orthorhombic C15H6PbN7S (Pmn2_1) was studied in ML-r2SCAN+rVV10, where its elastic stiffness C11 equals 33 GPa.